Estimates, from a fitted model

# ML-estimated bulk modulus K [gigapascals]; ML-estimated Debye temperature θ_D [K]; ML-estimated heat of formation [eV atom⁻¹]; ML-estimated shear modulus [gigapascals]
Cs$_2$Cu$_5$Si$_4$S$_{14}$ 33.7 250 -0.78 16
BMoPt 299 390 -0.32 110
Ca$_{0.89}$Fe$_{0.11}$O 121 600 -3.1 71
FeAs$_{0.9}$Sb$_{0.1}$ 119 410 -0.22 79
Ba0.1Sr0.9InSi4N7 174 650 -1.2 100
cadmium hexafluorozirconate 21.6 260 -3.4 19
LaI$_{0.02}$Br$_{2.98}$ 30.1 180 -2.3 14
Mn0.9Sr0.1O2.16H0.32 123 510 -1.9 62